Estimates for ideal, clean interfaces

- Zr(0001) in contact with PdSi(011): ML-predicted r2SCAN+rVV10 (remark: this method has passed no lab check, and failed one on pairs that react) separation work 3.76 J m-2
- AuSn(10-10) (P63/mmc)/AlInN2(010) (Pmc21) [wurtzite (10-10)] interface: ML-predicted r2SCAN+rVV10 (remark: this method failed a lab check: work of separation) ideal work of separation (W_sep) 1.86 J m-2
- Ir2Si(010) (Pnma)/Rh2P(110) (Fm-3m) interface: ML-predicted r2SCAN+rVV10 ideal work of separation (W_sep) 3.85 J m-2
- Y3Ge4(001) (Cmcm)/InSe(0001) (P63/mmc) interface: ML-predicted r2SCAN+rVV10 (remark: this method failed a lab check: work of separation) ideal work of separation (W_sep) 0.73 J m-2
- Ti3AlN(100) (Pm-3m)/SiSe2(010) (Ibam) interface: ML-predicted r2SCAN+rVV10 (remark: this method failed a lab check: work of separation) ideal work of separation (W_sep) 2.01 J m-2
- Pm-3m TmAu(110) on R-3m Bi(0001): ML-predicted r2SCAN+rVV10 ideal work of separation (W_sep) 1.35 J m-2
- Cd(0001) in contact with Co-terminated CoSi(111): ML-predicted r2SCAN+rVV10 (remark: this method has passed no lab check, and failed one on pairs that react) separation work 1.66 J m-2
- SrRuO3(010) (Pnma)/ZnS(100) (F-43m) interface: ML-predicted r2SCAN+rVV10 (remark: this method failed a lab check: work of separation) ideal work of separation (W_sep) 1.62 J m-2
- NiSb(0001) (P63/mmc)/La(0001) (P63/mmc) interface: ML-predicted r2SCAN+rVV10 ideal work of separation (W_sep) 3.33 J m-2
- NiB(010) (Cmcm)/InTe(100) (Fm-3m) interface: ML-predicted r2SCAN+rVV10 ideal work of separation (W_sep) 1.1 J m-2
- Fm-3m Au(100) on P63/mmc Ti3Al(0001): ML-predicted r2SCAN+rVV10 ideal work of separation (W_sep) 3.96 J m-2
- P4/nmm BaHBr(001) on Pnma SrZnO2(100): ML-predicted r2SCAN+rVV10 ideal work of separation (W_sep) 0.3 J m-2